Predictions of a model fitted to DFT for possibly hypothetical materials:

compound, symmetry, functional, remark, result
trigonal ordered Nb0.75Ta0.25Mn2, P3m1, ML-r2SCAN meta-GGA, -, states at Fermi level 0.72 per eV per atom
LiAg2PtBr8, P2/m, ML-r²SCAN+rVV10, -, states at the Fermi level 0.362 per eV per atom
monoclinic Y7Cu16HfO32, C2, ML-HSEsol, -, net magnetic moment 0.003 μB per atom
triclinic V13Ni2, P-1, ML-r2SCAN meta-GGA, -, transverse sound speed 2.95 km/s
triclinic Nd2Bi4O9, P-1, ML-r2SCAN meta-GGA, -, distance to the next conduction band 0.26 eV
trigonal V2WO8, P-3m1, ML-r2SCAN meta-GGA, -, r2SCAN gap without the coupling 1.68 eV
cubic Mg6BaO8, Fm-3m, ML-r2SCAN meta-GGA, -, Poisson ratio 0.262
Zr0.41Hf0.28Al0.16Ta0.15O1.995 glass, -, ML-r²SCAN+rVV10, a learned potential made the glass, mean bond length 2.065 Å